Estimates only: a machine-learned model predicted what each named method would give, and no value below is a calculation or measurement. Some random noise has been added.

If you need the binding energy E$_b$ (energy released on pairing) for neutral defects for Ag on Si's site next to Al on Si's site in diamond cubic Si (Fd-3m), ML-predicted HSE06 hybrid DFT gives 0.7 eV.
Density functional theory with ML-predicted HSE06 hybrid DFT puts the association energy for neutral pair from neutral constituents (positive if bound) for Au on Si's site next to interstitial Nb in diamond cubic Si (Fd-3m) at 2.15 eV.
The binding energy (positive if they attract) (between neutral defects) that ML-predicted HSE06 hybrid DFT assigns to the Niᵢ-Fᵢ associate in theta-Al₂O₃ is 4.4 eV.
The short answer is that the ML-predicted r2SCAN meta-GGA relaxed interfacial work of separation for YF₃ (001) covered first with P at a dose of 6.9e14 cm^-2 and then with RuAl (110) (remark: not checked against measurements) is about 0.2 J/m².
Within ML-predicted r2SCAN meta-GGA, the segregation energy (final minus initial energy as the dopant leaves the semiconductor interior for the best interface site) for the Sc interstitial at the plane of contact between Ir₂Si and Ge (110) (remark: an idealized interface) comes to -3.19 eV.
According to ML-predicted r2SCAN+rVV10, the separation energy per unit area (after relaxation, impurity kept on the side that minimizes the energy) for the RuAl (110)-on-TaB (111) interface carrying 1.3e15 C atoms per square centimetre (remark: this method has passed no lab check, and failed one on pairs that react) equals about 3.15 J/m².
At the ML-predicted r2SCAN meta-GGA level, the interface segregation energy (lowest-energy interface site minus semiconductor bulk site) for the MgGa₂/Ge (100) interface with interstitial Fe (remark: an idealized interface) is -2.67 eV.
ML-predicted HSE06 hybrid DFT association energy (energy cost of separating the pair) for neutral pair from neutral constituents for a complex of the ruthenium interstitial and substitutional boron in Si: 1.4 eV.
Density functional theory with ML-predicted HSE06 hybrid DFT puts the binding energy (positive if they attract) (between neutral defects) for the Taᵢ–Alᵢ complex in cubic BAs at 0.81 eV.
The ML-predicted r2SCAN meta-GGA number for the relaxed separation work of β-silicon nitride-structured Si₃N₄ (10-10) covered first with N at a coverage of 1/4 ML and then with RuAl (110) (remark: not checked against measurements) is about 2.26 J/m².
If you need the interstitial trapping energy for the Hf interstitial added to a vacancy whose nearest neighbours include three Al in silicon (remark: all defects neutral), ML-predicted HSE06 hybrid DFT gives 2.0 eV.
